These calculated values have been blurred a little, so none is exact.

The predicted ΔE (interstitial in In0.5Al0.5P interior minus main interface site) for In0.5Al0.5P on In0.5Ga0.5P(001) with Cl incorporated interstitially at the interface (1.55×10¹⁴ atoms/cm²), using approximate HSE06, is 0.0 eV.
For the E_bind (> 0 is attractive) for neutral defects of the Nb-Sc pair (Nb_Hf–Sc_Hf) in m-hafnium oxide, approximate HSE06 yields about 3.6 eV.
The approximate r²SCAN+rVV10 result for the ideal work of separation (W_sep) of Cr2AlC(0001) [P6_3/mmc]/Ir3Si4(100) [Pnma] is 4.37 J/m².
Using approximate r²SCAN, we find that the per-defect segregation energy for a Σ27(115) grain boundary in Cu with S for its tight atom, in a 2-fold cell is about -0.52 eV.
Entry for Fe diffusing interstitially in zirconium silicate (I4_1/amd, zircon-type, charge state 0, unpaired electrons: 2): approximate r²SCAN energy barrier for migration along [0 0 1] = 0.3 eV.
In the case of CaFI on BiOCl (remark: this method failed a lab check: barrier for holes), the valence band offset (BiOCl relative to CaFI) from approximate r²SCAN+rVV10 with HSE06 band edges is about -1.15 eV.
For P63/mmc Ti(10-10) on P42/mnm MgF2(100) (remark: this method failed a lab check: a barrier's change between two metals on one substrate), approximate r²SCAN+rVV10 with HSE06 band edges gives the p-SBH as about 6.76 eV.
Property: metastable trap level Et − Ev (-2/-1); system: the Cl-Ga pair (Cl_O–Ga_Zr) in baddeleyite (zirconia); approximate HSE06 value: about 4.51 eV.
